formula  method  remark  barrier height ΦBn [eV]
OsB₂/GaSb(110) Schottky junction  ML-r²SCAN with HSE06 band edges  this method failed a lab check  0.20
V₃Sb/3C-SiC(110) Schottky junction  ML-r²SCAN with HSE06 band edges  this method failed a lab check  0.34
Cr₃Si/O-terminated diamond(100) Schottky junction  ML-r²SCAN with HSE06 band edges  this method failed a lab check  3.02
MgY on AlGaSb2(001)  ML-r²SCAN with HSE06 band edges  this method failed a lab check  0.18
TiSi₂/α-Ga₂O₃(0001) Schottky junction  ML-r²SCAN with HSE06 band edges  this method failed a lab check  0.22
YGa₆/ZnO(0001̄) Schottky junction  ML-r²SCAN with HSE06 band edges  this method failed a lab check  -0.04
VRh/AlN(0001) Schottky junction  ML-r²SCAN with HSE06 band edges  this method failed a lab check  3.03
HfC/4H-SiC(0001̄) Schottky junction  ML-r²SCAN with HSE06 band edges  this method failed a lab check  0.38
ZrSi₂/GaN(101̄0) Schottky junction  ML-r²SCAN with HSE06 band edges  this method failed a lab check  0.74
Zr₃Si₂/GaN(101̄0) Schottky junction  ML-r²SCAN with HSE06 band edges  this method failed a lab check  0.77
TaSi₂/N-terminated diamond(100) Schottky junction  ML-r²SCAN with HSE06 band edges  this method failed a lab check  3.08
ZrGa₂/SiGe(110) Schottky junction  ML-r²SCAN with HSE06 band edges  this method failed a lab check  0.52